Estimated by a model fitted to DFT

Calculations on the 1NN complex of La substituting for Hf with interstitial H in hafnon, HfSiO4 with surrogate HSE06 (remark: shallow levels aren't counted) yield a +2/+1 ionization level above the VBM of 0.04 eV.

Calculations on one Sb atom in place of a host Si atom with the Pd-on-Si substitution as its nearest neighbour in Si-I with estimated HSE06 (remark: shallow levels aren't counted) yield a ε(0/-1) above the valence band maximum of 1.01 eV.

With ML-estimated HSE06, we obtain for the O_C-Fe_i complex in 4H-SiC (remark: shallow levels aren't counted) a +3/+2 level, VBM-referenced of 0.38 eV.

Calculations on Cl on N's site next to Ga on N's site in orthorhombic Si2N2O with ML-predicted HSE06 (remark: shallow levels aren't counted) yield a +3/+2 level relative to the VBM of 0.63 eV.